Estimates, from a fitted model

For each compound: ML-estimated E_g [electron volts]; ML-estimated Debye temperature θ_D [kelvins]; ML-estimated heat of formation [eV/atom]
Sr1.97Y0.37Ge0.63Dy3.03S8: 2.62 289 -2.2
KV0.9Ta0.1O3: 2.97 297 -2.5
monoclinic DySr4B3O10 (space group Cm): 5.91 407 -3.3
Na1.94K0.06CdGe2O6: 3.75 358 -1.9
tetragonal BiAgTeO (space group P4/nmm): 0.55 177 -0.59
tetragonal WRb3O8 (space group I-42m): 3.72 209 -1.4
triclinic Pt5Yb2O13 (space group P-1): 1.85 329 -1.5
Ca0.15Sr0.85CoO2.5: 1.14 383 -2.2
Hg0.04Be0.96O: 6.38 908 -3.0
Sc2Se1.8O1.2: 1.67 344 -2.7
orthorhombic HfEuNaS4 (space group Ama2): 1.67 228 -1.8
Cs3Bi0.1Sb0.9: 1.20 106 -0.54
Ag2In2SiTe6: 1.16 159 -0.28
MgH8Br1.88Cl0.12O4: 5.93 299 -1.3
Ag2TiF6: 3.64 196 -2.5
AgSn2Cl5: 3.28 159 -1.0